About these data: all values are estimated by a machine-learned model of the named method and are neither calculated nor measured. Some random noise has been added.

The ML-estimated r²SCAN+rVV10 data give the relaxed work of separation (impurity left on the energetically preferred surface) for Os(0001) on MoN(0001) with Ti at a coverage of 1/2 ML trapped beneath the film (remark: this method has passed no lab check, and failed one on pairs that react) as 4.46 J m-2.
The relaxed work of separation that ML-estimated r2SCAN meta-GGA assigns to NiAl(110) deposited over 9.5e14 atoms/cm² of Cl on WB(112) (remark: not checked against measurements) is 0.38 J m-2.
When a film of CuPd(110) on PtCoO₂(011̄2) with 0.62 ML of B at the interface (remark: not checked against measurements) is treated with ML-estimated r2SCAN meta-GGA, the film-substrate work of separation (including relaxation, with the impurity remaining on the surface where it is more stable) is 2.43 J m-2.
Here the relaxed work of separation for an overlayer of Al(111) on MoSi₂(001) with N at an areal density of 7.3 nm^-2 at the buried interface (remark: this method has passed no lab check, and failed one on pairs that react) is given by ML-estimated r²SCAN+rVV10 as 1.9 J m-2.
With ML-estimated r2SCAN meta-GGA, the film-substrate work of separation (including relaxation, with the impurity remaining on the surface where it is more stable) for the Fe(110)/NiGe(011) interface with B at a coverage of 0.68 ML (remark: not checked against measurements) is 2.20 J m-2.
